Surrogate-model predictions

* tetragonal Si₃Ge(110) [diamond structure (100)]/tetragonal LiOH(001) stack: ML-estimated r2SCAN+rVV10 work of separation 0.2 J m⁻²
* Pm-3m SrTl(110) on P6/mmm NdGa2(10-11): ML-estimated r2SCAN+rVV10 work of separation 1.6 J m⁻²
* cubic LaPd₃(100)/tetragonal ZnGa₂Te₄(100) stack: ML-estimated r2SCAN+rVV10 (remark: this method failed a lab check: work of separation) work of separation 1.9 J m⁻²
* cubic NiAl(110)/cubic AlAs(111)A stack: ML-estimated r2SCAN+rVV10 (remark: this method failed a lab check: work of separation) work of separation 1.3 J m⁻²
* β′-TaRu(111)/hexagonal VB₂(101̄1) stack: ML-estimated r2SCAN+rVV10 work of separation 4.2 J m⁻²
* rhombohedral MoB₂(101̄4)/bcc Mo(111) stack: ML-estimated r2SCAN+rVV10 work of separation 4.1 J m⁻²
* tetragonal Hf₂Si(101)/fcc Rh(111) stack: ML-estimated r2SCAN+rVV10 work of separation 5 J m⁻²
* cubic AlP(110)/orthorhombic BaB₂Se₆(001) stack: ML-estimated r2SCAN+rVV10 work of separation 0.3 J m⁻²
* cubic TmAu(100)/rhombohedral KSmS₂(0001) stack: ML-estimated r2SCAN+rVV10 (remark: this method failed a lab check: work of separation) work of separation 0.4 J m⁻²
* cubic YbHg(100)/tetragonal RbAlF₄(111) stack: ML-estimated r2SCAN+rVV10 (remark: this method failed a lab check: work of separation) work of separation 0.9 J m⁻²
* α2-Ti₃Al(0001)/cubic Co₂MnGa(110) stack: ML-estimated r2SCAN+rVV10 work of separation 4.6 J m⁻²
* Fd-3m Bi2Ir2O7(110) on I4/mmm TiAl3(101): ML-estimated r2SCAN+rVV10 work of separation 4.6 J m⁻²